Machine-learning estimates, not calculations

ML-estimated r²SCAN+rVV10 run on TiAl₃(001)/ScSb(100) interface finished: interface separation energy = 1.97 J/m²
ML-estimated r²SCAN+rVV10 run on Dy(0001)/KNdS₂(101̄4) interface (remark: this method failed a lab check: work of separation) finished: interface separation energy = 1.27 J/m²
ML-estimated r²SCAN+rVV10 run on Pd₄Se(100)/hexagonal GaN(112̄0) interface (remark: this method failed a lab check: work of separation) finished: interface separation energy = 2.48 J/m²
ML-estimated r²SCAN+rVV10 run on Cr₃C₂(101)/ZnCN₂(110) interface (remark: this method failed a lab check: work of separation) finished: interface separation energy = 1.29 J/m²